| Formula | Theory | Remark | Electron barrier [eV] |
|---|---|---|---|
| amorphous La0.9Hf0.1O0.94N0.4 on AlGaAs2 | ML-r2SCAN with hybrid band edges | a learned potential made the glass; this method failed a lab check | 0.6 |
| interface between Ta0.8Zr0.2O2.4 and Si3Ge | ML-r2SCAN with hybrid band edges | a learned potential made the glass; this method failed a lab check | 0.9 |
| interface between ScTaO4 and 1L WS2 | ML-r2SCAN with hybrid band edges | a learned potential made the glass; this method failed a lab check | 1.3 |
| amorphous Ga1O1.29N0.14 on 4H-SiC | ML-r2SCAN with hybrid band edges | a learned potential made the glass; this method failed a lab check | -1.1 |
| interface between La0.7B0.3O1.29N0.14 and 4H-SiC | ML-r2SCAN with hybrid band edges | a learned potential made the glass; this method failed a lab check | 0.6 |
| interface between Ga0.7Ti0.3O1.65 and 4H-SiC | ML-r2SCAN with hybrid band edges | a learned potential made the glass; this method failed a lab check | -0.1 |
| interface between ZnN0.1O0.86 and 4H-SiC | ML-r2SCAN with hybrid band edges | a learned potential made the glass; this method failed a lab check | -1.8 |
| interface between Tm2O3 and 4H-SiC | ML-r2SCAN with hybrid band edges | a learned potential made the glass; this method failed a lab check; 4f levels left out | -0.1 |
| interface between HfMgO3 and Si | ML-r2SCAN with hybrid band edges | a learned potential made the glass; this method failed a lab check | 1.7 |
| interface between Y0.8Ga0.2Te1.5 and InGaP2 | ML-r2SCAN with hybrid band edges | a learned potential made the glass; this method failed a lab check | 1.0 |
| interface between Sc0.6Y0.4O1.5 and 1L WSe2 | ML-r2SCAN with hybrid band edges | a learned potential made the glass; this method failed a lab check | 2.5 |
| interface between BaZrO3 and In2AsP | ML-r2SCAN with hybrid band edges | a learned potential made the glass; this method failed a lab check | 2.7 |
| amorphous In2O3 on AlGaAs2 | ML-r2SCAN with hybrid band edges | a learned potential made the glass; this method failed a lab check | -1.8 |
| interface between La0.6Zr0.4O1.7 and GaN | ML-r2SCAN with hybrid band edges | a learned potential made the glass; this method failed a lab check | 1.7 |
| interface between La0.8B0.2O1.5 and GaN | ML-r2SCAN with hybrid band edges | a learned potential made the glass; this method failed a lab check | 2.0 |
| interface between Si0.8Al0.2O1.63N0.18 and GaN | ML-r2SCAN with hybrid band edges | a learned potential made the glass; this method failed a lab check | 3.8 |